Surrogate-model predictions

We ran ML-HSE06 on C on O's site next to Nb on Hf's site in HfO2 in Pca21 (remark: shallow levels aren't counted) and found that its trap level Et − Ev (-3/-4) is 5.85 eV.